## In0.625Ga0.375As/In0.6875Ga0.3125P on In0.375Al0.625As(001)
ML-HSE06 + SOC results
remark: this method failed a lab check
electron barrier from the first layer into the second: 0.47 eV

## LiNiSbS4 [I4mm]
ML-r²SCAN results
bulk modulus: 49.4 GPa